Properties predicted by machine learning for materials that may not exist (not simulated directly):

1. Ca1 Nb2 S4 (No. 5): ML-r²SCAN+rVV10 estimated lowest direct energy gap with spin–orbit effects 1.01 eV
2. Ge1 Hf1 La2 Te6 (No. 12): ML-DFT-HSE06 estimated min. direct gap 1.28 eV